ML estimates for real and hypothetical materials

SrEuHf2O6 [Cmmm] was studied in ML-GW (G₀W₀@r2SCAN), where its predicted band gap equals 2.0 eV.